Calculated results with some random noise added

When Mg substituting for Ge in alpha-quartz GeO2 is calculated with approximate HSE06, the transition level below conduction band (-1/-2) is 2.54 eV. We ran approximate HSE06 on a B_C substitution paired with a Mg_Si substitution in 4H-SiC (remark: B_C–Mg_Si can rearrange into a lower defect) and found that its CBM-referenced depth of ε(-2/-3) is -0.09 eV. When Ca substituting for Hf next to S substituting for O in monoclinic HfO2 is calculated with approximate HSE06 (remark: the host may rearrange around Ca_Hf–S_O(+6); Ca_Hf–S_O(+6) may not be converged; Ca_Hf–S_O(+4) may not be converged), the +6/+4 transition level relative to the CBM (downward) is 5.13 eV. When the nearest-neighbour configuration of one Hf atom in place of a host Al atom and an extra H atom between lattice sites in θ-Al2O3 in C2/m is calculated with approximate HSE06, the ε(0/-1) measured down from the conduction band edge is 0.69 eV. We ran approximate HSE06 on C on the N sublattice adjacent to Si occupying one B site in cubic BN and found that its ε(+1/0) measured down from the conduction band edge is 6.26 eV.